Machine-learning estimates, not calculations

ML-HSE06 run on 4H-carborundum, defect pair of substitutional Sc on the Si site and substitutional vanadium on the C site finished: binding energy (positive if they attract) (Sc_Si(0) + vanadium_C(+2) → Sc_Si–vanadium_C(+2)) = 1.53 eV
ML-predicted HSE06 run on HfO2 [Pca21], first-neighbour pair formed by a vacant Hf site and an extra Na atom between lattice sites finished: fixed-charge binding energy (q = -1) = 2.37 eV